Estimates, from a fitted model

# ML-estimated band gap E_g [eV]; ML-estimated optical dielectric constant
monoclinic CuAuO$_4$ (P2$_1$/m, No. 11) = 1.25, 8.0
hexagonal B$_{0.44}$Ga$_{0.56}$N (P6$_3$mc, No. 186) = 4.51, 4.70
CeGaO3 (cerium gallate) = 2.53, 4.34
La$_3$InCrSe$_7$ = 1.10, 7.7
CsPbBr0.21Cl2.79 = 2.91, 3.74
Lu2Se3 = 2.41, 6.4
Rb4PbCl6 = 4.30, 2.72
Mn$_{0.43}$Zn$_{0.57}$GeN$_2$ = 2.68, 5.2
Hg$_6$Sb$_5$Br$_{6.3}$Cl$_{0.7}$ = 1.96, 7.2
C28H22O1.96N0.04S4 = 1.88, 3.83
AgIn$_2$LiO$_4$ = 2.67, 4.29
CaMg0.91Be1.09N2 = 3.41, 4.52
Gd$_4$Ti(SO)$_4$ = 1.11, 6.4
Cr0.25Dy0.75Cl3 = 3.17, 3.33
orthorhombic Br$_{0.8}$I$_{0.2}$Cl (Cmcm, No. 63) = 2.19, 4.52
La$_4$Ge$_3$Se$_6$O$_6$ = 2.46, 5.5
Fe0.96Co0.04CN2 = 2.18, 6.0
Ge$_3$Hf$_3$S$_3$Se$_9$Tm$_2$ = 1.14, 9.6
ZnSiCaO$_4$ = 5.82, 2.83
SrCeCu$_3$SiSe$_6$ = 1.77, 7.1
Rb$_{0.16}$Cs$_{0.84}$PbI$_3$ = 1.86, 5.1
LiCdAs = 0.60, 11.0
CsPrSe1.9Te0.1 = 2.66, 5.2
Rb0.2Cs0.8KSe = 2.79, 3.44